{"formula": "orthorhombic NbLiRb2S4", "sg": "Fddd", "case": "H interstitial (H_i), in the growth that favours it most", "xc": "ML-r2SCAN+rVV10 with HSE06 band edges", "remark": "further charges may be stable", "formation energy for EF in the middle of the band gap [eV]": 1.6}
{"formula": "monoclinic LaSbO4", "sg": "P2_1/c", "case": "native Sb interstitial (Sb_i), in the growth that favours it most", "xc": "ML-r2SCAN with HSE06 band edges", "remark": "further charges may be stable", "formation energy for EF in the middle of the band gap [eV]": 2.4}
{"formula": "orthorhombic SnZnP14", "sg": "Pnma", "case": "As atom occupying a P lattice site (As_P), in the growth that favours it most", "xc": "ML-r2SCAN with HSE06 band edges", "remark": "further charges may be stable", "formation energy for EF in the middle of the band gap [eV]": 0.0}
{"formula": "GaAl2N3", "sg": "Pnnm", "case": "Al vacancy, in the growth that favours it most", "xc": "ML-r2SCAN with HSE06 band edges", "remark": "further charges may be stable", "formation energy for EF in the middle of the band gap [eV]": 7.0}
{"formula": "rhombohedral Sn4AuCs5", "sg": "R-3", "case": "Sb atom occupying a Sn lattice site (Sb_Sn), in the growth that favours it most", "xc": "ML-r2SCAN with HSE06 band edges", "remark": "further charges may be stable", "formation energy for EF in the middle of the band gap [eV]": 0.3}
{"formula": "orthorhombic Be4BPS4", "sg": "Pmn2_1", "case": "Ga atom occupying a Be lattice site (Ga_Be)", "xc": "an ML model of the study of a defect (r2SCAN, against HSE06's band edges, with one trapped carrier's self-interaction removed)", "remark": "further charges may be stable", "mid-gap defect formation energy in the most favourable chemical-potential limit [eV]": 1.0}
{"formula": "Li3GdGa3P5", "sg": "P21/m", "case": "Ru on Ga's site", "xc": "an ML model of the study of a defect (r2SCAN+rVV10, against HSE06's band edges)", "remark": "further charges may be stable", "mid-gap defect formation energy in the most favourable chemical-potential limit [eV]": 2.0}
{"formula": "InPO4", "sg": "Cmcm", "case": "interstitial H, in the growth that favours it most", "xc": "ML-r2SCAN with HSE06 band edges", "remark": "further charges may be stable", "formation energy for EF in the middle of the band gap [eV]": 0.2}